Estimates from a network trained on simulations for known or invented materials:

- Ga₃InP₄ (space group P4̄3m, no. 215), indium interstitial migration, ion charge: 3, path: the easiest: ML-r²SCAN on a learned potential's paths diffusion energy barrier 0.9 eV
- Hf₄NbV₇N₁₂ (space group P2, no. 3), nitrogen diffusion via vacancies, path: the easiest: ML-r²SCAN on a learned potential's paths diffusion energy barrier 2.4 eV
- Sc2AlCu2 (space group Immm), Cu migration by the interstitial mechanism, path: the easiest: ML-r²SCAN on a learned potential's paths diffusion energy barrier 0.4 eV
- MgSb₈ (space group R3̄, no. 148), antimony interstitial migration, path: the easiest: ML-r²SCAN+rVV10 on a learned potential's paths diffusion energy barrier 0.3 eV
- Sc2O2Se (space group P2/m), O migration by the vacancy mechanism, charge: -2, path: the easiest: ML-r²SCAN on a learned potential's paths diffusion energy barrier 1.0 eV
- CaCu₂O₃ (space group Cmmm, no. 65), calcium diffusion via vacancies, ion charge: 2, path: the easiest: ML-HSE06 on a learned potential's paths diffusion energy barrier 1.8 eV
- Ca₃CoC (space group Cmcm, no. 63), carbon diffusion via vacancies, path: the easiest: ML-r²SCAN on a learned potential's paths diffusion energy barrier 1.8 eV
- Sc4Zr3O12 (space group P-1), O migration by the vacancy mechanism, charge: -2, path: the easiest: ML-HSE06 on a learned potential's paths diffusion energy barrier 0.7 eV
- Ba₄Sb₃ (space group Pbcm, no. 57), antimony diffusion via vacancies, path: the easiest: ML-r²SCAN+rVV10 on a learned potential's paths diffusion energy barrier 1.2 eV
- LiTaSeS (space group P6₃mc, no. 186), selenium diffusion via vacancies, ion charge: 2, path: the easiest: ML-r²SCAN+rVV10 on a learned potential's paths diffusion energy barrier 1.9 eV
- Cu₅AlO₃S (space group P3̄m1, no. 164), copper diffusion via vacancies, ion charge: -1, path: the easiest: ML-r²SCAN+rVV10 on a learned potential's paths diffusion energy barrier 0.3 eV
- NiSnO₃ (space group R3̄, no. 148), oxygen diffusion via vacancies, ion charge: -2, path: the easiest: ML-r²SCAN+U on a learned potential's paths diffusion energy barrier 1.2 eV